ML estimates

crystal & symmetry & functional & remark & result \\
\hline
Ta2Ti4AlGa3C4 & Cccm & ML-r2SCAN & - & formation energy -0.75 eV per atom \\
MgCu$_{2}$Al$_{5}$ & Immm & ML-r2SCAN & - & phonon-limited resistivity at 300 K 8.6 μΩ cm \\
Ba$_{2}$Mg$_{6}$UInN$_{6}$ & R3m & ML-r2SCAN & - & formation energy -0.88 eV per atom \\
amorphous Ge19S53Se28 & - & ML-r2SCAN+rVV10 & a learned potential made the glass & formation energy -0.10 eV/atom \\
Ti$_{2}$In$_{5}$Co$_{2}$Te$_{5}$ & P2/m & ML-HSE06 & - & predicted band gap 0.00 eV \\
Rb$_{6}$Li$_{2}$HfMg$_{5}$O$_{17}$ & C2/c & ML-HSE06 & - & predicted band gap 4.67 eV \\
Y$_{4}$Ni$_{2}$C$_{5}$ & Pmm2 & ML-r2SCAN & - & plasma frequency 2.70 eV \\
amorphous Zr49Mo42Si9 oxide & - & ML-r2SCAN with HSE06's shift & a learned potential made the glass; this method failed a lab check & predicted Tauc gap 4.10 eV \\